Learned estimates of DFT results (not calculations):

1. fcc Cu, (111) surface plane: ML-DFT-r2SCAN DFT-r2SCAN adsorption energy of atomic nitrogen 1.3 eV
2. trigonal Sb2Te(0001) on a monoclinic Co2Al9(001) substrate: ML-r2SCAN+rVV10 (remark: this method failed a lab check) W_sep 1.3 J m⁻²
3. a-Ta2O5-HfO2-TiO2-Nb2O5 (30.2 mol% Ta2O5, 14.8 mol% TiO2 and 4 mol% Nb2O5, balance HfO2): ML-r2SCAN with HSE06's shift (remark: a learned potential made the glass; this method failed a lab check) predicted E_Tauc 4.5 eV
4. monoclinic CuPMgS (Cc, monoclinic): ML-rev-vdW-DF2 predicted bandgap energy 0.3 eV